These calculated values have been blurred a little, so none is exact

formula	space group	case	functional	(0/-) charge transition level above the VBM [eV]
monoclinic HfO2	P21/c	titanium incorporated on the hafnium sublattice paired with aluminum incorporated on the hafnium sublattice	approximate HSE	1.11